ML estimates for possibly hypothetical materials (not calculations)

crystal; space group; theory; remark; result
rhombohedral MgHCl; R-3m; ML-HSE06; -; predicted energy gap 5.60 eV
Sb(0001) on MgTiO3(0001) (ilmenite structure); -; ML-r²SCAN+rVV10; this method failed a lab check; ideal work of separation 0.38 J m-2